# A fitted model's guesses for materials that may not exist (not calculations)

monolayer TiS3 on NbSe2 by ML-r2SCAN+rVV10 with HSE06 band edges (remark: this method failed a lab check) -> electron injection barrier 0.85 eV
CuZn(110)/1L SnSe junction by ML-r2SCAN+rVV10 with HSE06 band edges (remark: this method failed a lab check) -> electron injection barrier 0.76 eV
PdTe₂/1L SnS junction by ML-r2SCAN+rVV10 with HSE06 band edges (remark: this method failed a lab check) -> electron injection barrier 1.31 eV
monolayer SnS on Ru(0001) by ML-r2SCAN+rVV10 with HSE06 band edges (remark: this method failed a lab check) -> electron injection barrier 0.82 eV